Neural-network predictions for real and hypothetical materials.

Task: estimate the ML-DFT (r2SCAN) result for rhombohedral La<sub>3</sub>Zr<sub>14</sub>Sn<sub>3</sub> in R-3m.
Answer: lowest plasma frequency 1.7 eV

Task: estimate the ML-DFT (r2SCAN) result for tetragonal VPt<sub>6</sub>Sn in P4/mmm.
Answer: lowest plasma frequency 2.6 eV

Task: estimate the ML-DFT (r2SCAN) result for rhombohedral ZnSc<sub>3</sub>(AlO<sub>3</sub>)<sub>4</sub> in R32.
Answer: lowest plasma frequency 0.7 eV

Task: estimate the ML-DFT (r2SCAN) result for Hf3Ti8Al4Zn9Rh2 in P4/mbm.
Answer: lowest plasma frequency 1.3 eV

Task: estimate the ML-DFT (r2SCAN) result for monoclinic CaSc<sub>2</sub>Si<sub>2</sub> in P2/c.
Answer: lowest plasma frequency 1.2 eV

Task: estimate the ML-DFT (r2SCAN) result for monoclinic Ca<sub>4</sub>Rh<sub>4</sub>Mn<sub>3</sub> in C2/c.
Answer: lowest plasma frequency 1.7 eV

Q: What does ML-DFT (r2SCAN) give for orthorhombic LaMg<sub>5</sub>Ag<sub>6</sub> in Immm?
A: The lowest plasma frequency is 3.9 eV.

Task: estimate the ML-DFT (r2SCAN) result for orthorhombic La<sub>5</sub>Sn<sub>11</sub> in Immm.
Answer: lowest plasma frequency 2.0 eV

Q: What does ML-DFT (r2SCAN) give for V3Zn3Co3Cu2Au14 in P-3m1?
A: The lowest plasma frequency is 2.5 eV.

Task: estimate the ML-DFT (r2SCAN) result for monoclinic SrAgVTe<sub>3</sub> in P2<sub>1</sub>/m.
Answer: lowest plasma frequency 0.8 eV

Task: estimate the ML-DFT (r2SCAN) result for tetragonal SrIrZn<sub>2</sub>Fe in P4/mmm.
Answer: lowest plasma frequency 2.5 eV

Q: What does ML-DFT (r2SCAN) give for monoclinic Y<sub>2</sub>Ga<sub>2</sub>Al in C2/c?
A: The lowest plasma frequency is 2.7 eV.